Within ML-r²SCAN+rVV10, melt-quenched amorphous Hf-La-Si-Ta-O (cation ratio Hf:La:Si:Ta = 59:19:13:9) (remark: a learned potential made the glass) is found to have a dens. of 7.8 g cm⁻³.
amorphous Se67Ti23B10 oxide was studied in ML-r²SCAN+rVV10 (remark: a learned potential made the glass), where its dens. equals 4.0 g cm⁻³.
amorphous Zr65Ta28Ti7 oxide was studied in ML-r²SCAN+rVV10 (remark: a learned potential made the glass), where its dens. equals 6.2 g cm⁻³.
Within ML-r2SCAN, a-Ni-Hf-Sc-Ta (31 at.% Hf, 22 at.% Sc and 9 at.% Ta, balance Ni) (remark: a learned potential made the glass) is found to have a dens. of 10.1 g cm⁻³.
melt-quenched amorphous Sn-Si-In-O (cation ratio Sn:Si:In = 43:36:21) was studied in ML-r²SCAN+rVV10 (remark: a learned potential made the glass), where its dens. equals 5.1 g cm⁻³.
Within ML-r²SCAN+rVV10, amorphous Ge18Se44Te38 (remark: a learned potential made the glass) is found to have a dens. of 4.8 g cm⁻³.
melt-quenched amorphous Te-Sn-As (17 at.% Sn and 10 at.% As, balance Te) was studied in ML-r²SCAN+rVV10 (remark: a learned potential made the glass), where its dens. equals 5.8 g cm⁻³.
Within ML-r2SCAN, melt-quenched amorphous B-Co-Fe (36 at.% Co and 20 at.% Fe, balance B) (remark: a learned potential made the glass) is found to have a dens. of 7.3 g cm⁻³.
Within ML-r2SCAN, a-Ni-Zr-Hf-Ga (22 at.% Zr, 18 at.% Hf and 10 at.% Ga, balance Ni) (remark: a learned potential made the glass) is found to have a dens. of 9.5 g cm⁻³.
amorphous P68Fe32 oxynitride with 47% N was studied in ML-r²SCAN+rVV10 (remark: a learned potential made the glass), where its dens. equals 3.4 g cm⁻³.
Within ML-r²SCAN+rVV10, melt-quenched amorphous In-Sn-Ge-Al-O (cation ratio In:Sn:Ge:Al = 34:32:17:17) (remark: a learned potential made the glass) is found to have a dens. of 5.9 g cm⁻³.
Within ML-r²SCAN+rVV10, melt-quenched amorphous Zn-In-Zr-Sn-O (cation ratio Zn:In:Zr:Sn = 63:15:14:8) (remark: a learned potential made the glass) is found to have a dens. of 5.9 g cm⁻³.